Values estimated by a neural network.

| Crystal | Space group | System | Theory | Remark | Result |
|---|---|---|---|---|---|
| Ti3Tc2Cd | P4/mmm | - | ML-r2SCAN | - | bulk modulus B 155 GPa |
| Zr0.68Si0.22Al0.1O1.95 glass | - | - | ML-r2SCAN+rVV10 | a learned potential made the glass | per-atom formation energy -3.45 eV atom⁻¹ |
| BaSrCd4Te3S3 | Cc | (010) surface, from the bulk band edges | ML-r2SCAN+rVV10 | - | ionization potential 5.24 eV |
| Cu3Au(111) on ZrO2(−111) (baddeleyite structure) | - | - | ML-r2SCAN+rVV10 | this method failed a lab check | W_sep 0.92 J/m² |
| F-43m InSb(110)/P-4m2 InGaP2(100) [zincblende (110)] interface | - | - | ML-r2SCAN+rVV10 with HSE06 band edges | - | VBM of the film relative to the substrate 0.58 eV |
| CoSnP3WO13 | P1 | Sn/Co site exchange, charge: 0 | ML-r2SCAN+U | - | formation energy of a pair of neighbouring anti-site defects 1.24 eV |
| Ca8Ta3In4SbO24 | Pmm2 | - | ML-r2SCAN | - | shear modulus of elasticity 83 GPa |
| Pr3Ta2N6 | I4/mmm | - | ML-LDA | - | bulk modulus B 195 GPa |
| MgAl3ZnCrRh2 | I-43m | - | ML-r2SCAN | - | formation energy from the elements -0.53 eV atom⁻¹ |
| HfPdIn5 | P4/mmm | - | ML-r2SCAN | - | estimated bandgap energy 0.00 eV |
| amorphous Si73Al27 oxynitride with 37% N | - | - | ML-HSE06 | a learned potential made the glass | estimated bandgap with tail states 4.64 eV |
| Li2Mg30Cu8O39 | P-1 | - | ML-r2SCAN | - | bulk modulus B 160 GPa |
| interface of In0.25Ga0.75As0.75Sb0.25 with AlSb0.25As0.75 grown on InP(001) | - | - | ML-HSE06 + spin-orbit coupling | this method failed a lab check | VBM of the first layer relative to the second layer 0.45 eV |
| silver indium selenide | I-42d | (1 1 0) surface plane, from the bulk band edges | ML-r2SCAN | - | ionization potential 5.61 eV |
| sodium aluminum fluoride | R-3 | - | ML-r2SCAN+U | - | estimated bandgap energy 7.44 eV |
| P6/mmm TaB2(10-11) on top of Fm-3m YP(100) | - | - | ML-r2SCAN+rVV10 | this method failed a lab check | W_sep 1.53 J/m² |
| amorphous Zr0.8Ta0.2O1.45P0.36 in contact with SiGe | - | - | ML-r2SCAN with hybrid band edges | a learned potential made the glass; this method failed a lab check | conduction-band offset ΔE_c (insulator minus the semiconductor) 1.09 eV |
| Mg3Ir4Ga4 | Immm | (121) surface | an ML model of the study of adsorption in HSE06+D4 (starting from r2SCAN's structures) | - | HSE06-D4 adsorption energy of OH -0.88 eV |
| Hf0.65La0.25Y0.1O1.825 glass | - | - | ML-r2SCAN+rVV10 | a learned potential made the glass | density ρ 8.15 g cm⁻³ |
| Ca2BiTaO6 | Fm-3m | - | ML-r2SCAN | - | bulk modulus B 149 GPa |
| Rb2Pu2TiS6 | C2/m | - | ML-r2SCAN+rVV10 | - | shear modulus of elasticity 22.3 GPa |
| IrCuMg | P63/mmc | - | ML-r2SCAN | - | plasma energy 5.06 eV |
| Cu2Ga2Se3S | C2 | Sn atom occupying a Ga lattice site | ML-r2SCAN with HSE06 band edges | further charges may be stable | (0/1-) CTL above the VBM 1.36 eV |
| PtTe2 monolayer/In(001) interface | - | - | ML-r2SCAN+rVV10 | - | unrelaxed work of separation W_sep 0.52 J/m² |
| Na2CdSnTeS3 | Cm | Mg on Na's site | ML-r2SCAN+rVV10 with HSE06 band edges | further charges may be stable | (1+/0) CTL above the VBM 1.78 eV |
| HgThN2 | I41/amd | - | ML-r2SCAN | - | hole effective mass m_h* 0.64 m_0 |
| Zn2(TeO3)Br2 | Pccn | Zn vacancy migration, ion charge: 2, path: the easiest | ML-r2SCAN+rVV10 on a learned potential's paths | - | activation barrier for hopping 0.66 eV |
| PdSn2 | P2/m | - | ML-r2SCAN | - | plasma energy 5.66 eV |
| Si2NCl5 | P21/c | (0 0 1) surface plane, from the bulk band edges | ML-HSE06 | - | ionization potential 8.41 eV |
| Ge45In16Te39 glass | - | - | ML-r2SCAN+rVV10 | a learned potential made the glass | per-atom formation energy -0.01 eV atom⁻¹ |
| Nd3Si2S8I | C2/c | - | ML-HSE06 | - | ε_inf 5.66 |
| BeMgGe2P4 | I-4 | (121) surface | ML-r2SCAN | - | surface energy σ 0.93 J/m² |